Machine-learning estimates, not calculations

| crystal | functional | remark | work of separation [J/m²] |
|---|---|---|---|
| NbSi₂(0001)/KHoS₂(0001) interface | estimated r2SCAN+rVV10 | this method failed a lab check: work of separation | 0.3 |
| Fm-3m Fe3Si(110) on P-3m1 NiTe2(0001) | estimated r2SCAN+rVV10 | - | 1.6 |
| TaSb₂(201̄)/LaMg₃(110) interface | estimated r2SCAN+rVV10 | - | 1.9 |
| Mo₂B(001)/In(001) interface | estimated r2SCAN+rVV10 | - | 2.5 |
| P63/mmc Ti2GaN(0001) on Pm-3n Nb3Te(110) | estimated r2SCAN+rVV10 | - | 4.2 |
| Pnma CoB(001) on Pm-3m SrTiO3(110) | estimated r2SCAN+rVV10 | this method failed a lab check: work of separation | 1.6 |
| P63/mmc Mo2GaC(0001) on Pm-3n Nb3Ge(110) | estimated r2SCAN+rVV10 | - | 4.8 |
| Fm-3m TaN(100) on F-43m BAs(100) | estimated r2SCAN+rVV10 | this method failed a lab check: work of separation | 2.1 |